1. ZrAg/InAlAs2(001) contact: ML-DFT-r2SCAN interface energy per unit area -0.6 J/m²